Predictions of a model fitted to DFT for materials that may not exist (not calculations).

| formula | symmetry | functional | formation energy per atom [eV atom⁻¹] |
|---|---|---|---|
| MoWY2C3 | Cm | ML-r2SCAN | -0.41 |
| Cr2Al3La4Ca2SrO3 | P4/mmm | ML-r2SCAN | -1.39 |
| RuGa23Y8O48 | P2 | ML-r2SCAN | -2.51 |
| ZnMnB8 | Pnnm | ML-r2SCAN | -0.01 |
| LiPd4Zr4 | P2/m | ML-r2SCAN | -0.58 |
| ordered MnAs0.5Sb0.5Au | Imm2 | ML-r2SCAN | -0.23 |
| Cr3B8 | P6/mmm | ML-PBEsol | -0.34 |
| Se12CO2 | P-1 | ML-HSE06+D3 | -0.08 |
| Si5CaGa4 | C2/m | ML-r2SCAN | -0.13 |
| HgAg2Zn16Ca | P63/mmc | ML-r2SCAN | -0.09 |
| C17H16Cl3N3O | P-1 | ML-r2SCAN+rVV10 | -0.11 |
| Mn6V5Nb | Cmmm | ML-r2SCAN | -0.16 |